ML-r2SCAN+U gives Mg3NiO4 (space group P-1) a formation energy from the elements of -2.59 eV atom⁻¹.
ML-r²SCAN predicts that Zr3Sn on amorphous HfO2 with 4.5 O/nm² between them (remark: a learned potential made the glass) has an ideal work of separation with unrelaxed surfaces of 3.47 J/m^2.
ML-r²SCAN predicts that SrHf2Al (space group Pnma) has a formation energy from the elements of -0.05 eV atom⁻¹.
ML-r2SCAN+rVV10 gives Bi3Ni (space group R3m) an incompressibility of 46.9 GPa.
ML-r²SCAN predicts that the (10-10) surface of Zr4ScB3Ru4 (space group P63/mmc) has a surface energy per unit area of 2.35 J/m^2.
ML-r²SCAN predicts that the amorphous SiO2/HfO2 interface modified by an oxide layer of 75 at.% Mo and 25 at.% Mg on a cation basis (remark: a learned potential made the glass; this method failed a lab check; the HfO2 is largely crystalline) has a ΔV_th of -0.246 V.
ML-DD-r2SCANH with spin-orbit coupling gives BaAu2GeS4 (space group I222) a predicted band gap E_g of 1.97 eV.
ML-r²SCAN predicts that Nb4Zn3Fe6C4 (space group C2/c) has a shear elastic modulus of 97 GPa.